compound	space group	case	method	result
PtSmGe	#189	-	ML-DFT-r2SCAN	second-order elastic constant C44 66 GPa
Pd₂MoTa	#123	-	ML-DFT-r2SCAN	luminous transmittance of a 10 nm thick film 16 %
Fe₁₂P₅	#87	-	ML-DFT-r2SCAN	volume per atom 11 Å^3/atom
Ir₄RuMgY₄	#99	-	ML-DFT-r2SCAN	maximum plasma energy ħω_p 3.8 eV
HfCu4Zn5	P4/mmm	-	ML-DFT-r2SCAN	absorption cross section per unit volume of a small sphere in water from 400 to 700 nm 25 μm²/μm³
ThYH₄	#139	-	ML-DFT-r2SCAN	volume per atom 12 Å^3/atom
SnLuSe	#129	-	ML-DFT-r2SCAN	bulk modulus (K) 72 GPa
MgLiP	#216	300 K	ML-DFT-r2SCAN	v_median of heat-carrying phonons 4.3 km/s
Sn₂FeAl₁₅Sb₁₄As₄	#35	-	ML-r2SCAN+rVV10	magnetization 0.00 T
Y₂CrO₁₀Te₂	#12	-	ML-DFT-r2SCAN	Fröhlich α (holes) 6
TaAlCu2Pd3W3	P4/mmm	-	ML-DFT-r2SCAN	Young's modulus of elasticity 240 GPa
Ge2FeCu	P4/mmm	-	ML-DFT-r2SCAN	universal anisotropy factor A_U 1.0
IrZn₂Si	#225	-	ML-DFT-r2SCAN	energy gain of the FM state over the most stable alternative spin configuration 5 meV per magnetic atom
KCs₂TeOF₅	#107	-	ML-DFT-r2SCAN	m_e* (∥ ab) 1.9 m0
GaPt₈B₂	#12	-	ML-DFT-r2SCAN	binding energy per atom relative to free atoms (SOC included) 5.4 eV per atom
Pb₂SnK₆Br₁₂Cl₆O₂₄	#2	-	ML-DFT-r2SCAN	m*_DOS,h 7 m0